Machine-learning estimates, not calculations

crystal & space group & case & method & remark & result \\
\hline
hexagonal GeO2 & - & iron–carbon defect pair (Fe(Ge)–C(O)) & ML-predicted hybrid DFT (HSE06) & shallow levels aren't counted & trap level Et − Ev (+4/+3) 0.37 eV \\
beta-Ga2O3 & - & copper–calcium defect pair (Cu(i)–Ca(Ga)) & estimated hybrid DFT (HSE06) & shallow levels aren't counted & trap level Et − Ev (+1/0) 2.28 eV \\
monoclinic HfO2 & P21/c & vacancy–aluminum defect pair (V(Hf)–Al(Hf)) & estimated hybrid DFT (HSE06) & shallow levels aren't counted & trap level Et − Ev (0/−1) 1.23 eV \\
HfZrO4 & Pc & lithium–aluminum defect pair (Li(Zr)–Al(Zr)), ordered alloy & ML-hybrid DFT (HSE06) & shallow levels aren't counted & trap level Et − Ev (−2/−4) 2.07 eV \\
α-quartz SiO2 & - & lithium–niobium defect pair (Li(i)–Nb(Si)) & estimated hybrid DFT (HSE06) & shallow levels aren't counted & trap level Et − Ev (+2/+1) 3.38 eV \\
cubic diamond (C) & - & platinum–germanium defect pair (Pt(C)–Ge(C)) & ML-hybrid DFT (HSE06) & shallow levels aren't counted & trap level Et − Ev (0/−1) 3.18 eV \\
α-Al2O3 & R-3c & Na on Al's site next to Se on O's site & ML-hybrid DFT (HSE06) & shallow levels aren't counted & trap level Et − Ev (−1/−2) 3.19 eV \\
2H-WSe2 & P63/mmc & titanium–calcium defect pair (Ti(W)–Ca(W)) & ML-predicted hybrid DFT (HSE06) & shallow levels aren't counted & trap level Et − Ev (−1/−2) 0.82 eV \\
monoclinic ZrO2 & P21/c & Zn on Zr's site next to interstitial Be & ML-predicted hybrid DFT (HSE06) & shallow levels aren't counted & trap level Et − Ev (0/−2) 4.81 eV \\
4H-SiC & P63mc & Ge on Si's site next to Mo on Si's site & ML-hybrid DFT (HSE06) & shallow levels aren't counted & trap level Et − Ev (0/−1) 2.73 eV \\
bixbyite In2O3 & Ia-3 & Cu on In's site next to Zr on In's site & estimated hybrid DFT (HSE06) & shallow levels aren't counted & trap level Et − Ev (+2/+1) 0.15 eV \\
CuAu-I ordered InGaAs2 & P-4m2 & interstitial Cu next to interstitial Mn, an ordered alloy & ML-predicted hybrid DFT (HSE06) & shallow levels aren't counted & trap level Et − Ev (+1/0) 0.6 eV \\
zinc-blende CdTe & F-43m & Br on Te's site next to Br on Te's site & ML-predicted hybrid DFT (HSE06) & shallow levels aren't counted & trap level Et − Ev (+2/0) 1.46 eV \\
bixbyite Sc2O3 & - & vacancy–carbon defect pair (V(Sc)–C(O)) & surrogate hybrid DFT (HSE06) & shallow levels aren't counted & trap level Et − Ev (−3/−5) 4.62 eV \\
ZB InP & - & lithium–beryllium defect pair (Li(i)–Be(i)) & ML-estimated hybrid DFT (HSE06) & shallow levels aren't counted & trap level Et − Ev (+3/+1) 0.9 eV \\
tetragonal rutile SnO2 & - & indium–indium defect pair (In(Sn)–In(Sn)) & ML-predicted hybrid DFT (HSE06) & shallow levels aren't counted & trap level Et − Ev (−1/−2) 1.26 eV \\